Estimates for ideal, clean interfaces

Within ML-r2SCAN+rVV10, a trigonal HfTe<sub>2</sub>(0001)/fluorite-type HgF<sub>2</sub>(111) junction (remark: this method failed a lab check: work of separation) is found to have a separation work of 0.6 J m-2.
a monoclinic CuAl(001)/cubic NaBr(110) junction was studied in ML-r2SCAN+rVV10 (remark: this method failed a lab check: work of separation), where its separation work equals 0.7 J m-2.
an orthorhombic NbB(010)/tetragonal Ti<sub>5</sub>Si<sub>4</sub>(100) junction was studied in ML-r2SCAN+rVV10, where its separation work equals 4.2 J m-2.
Within ML-r2SCAN+rVV10, I41/amd Zr9S2(001) on Fm-3m YSb(100) is found to have a separation work of 1.88 J m-2.
Within ML-r2SCAN+rVV10, Fd-3m MgAl2O4(110) on Fm-3m LiF(100) is found to have a separation work of 0.63 J m-2.
Within ML-r2SCAN+rVV10, an α-Pt<sub>2</sub>Si(101)/fcc Cu(100) junction is found to have a separation work of 2.98 J m-2.
Within ML-r2SCAN+rVV10, the interface between Cu(001) and C49-structured TiSi<sub>2</sub>(001) (remark: this method has passed no lab check, and failed one on pairs that react) is found to have an ideal work of separation (W<sub>sep</sub>) of 2.98 J m-2.
a B2 TiRe(110)/tetragonal Pd<sub>4</sub>Se(001) junction was studied in ML-r2SCAN+rVV10, where its separation work equals 4.79 J m-2.